# Neural-network predictions for real and hypothetical materials

When Tl3V on amorphous SiO2 is calculated with ML-DFT-r2SCAN (remark: a learned potential made the glass; this method failed a lab check), the effective metal work function is 3.77 eV.